# A fitted model's guesses for real and hypothetical materials (not first-principles results)

[ML-HSE06 hybrid DFT] Np2BrF6 [Immm]: estimated VBM–CBM gap = 0.00 eV
[ML-HSE06 hybrid DFT] Sr2IrCuAs2O2 [P-4m2]: estimated VBM–CBM gap = 0.00 eV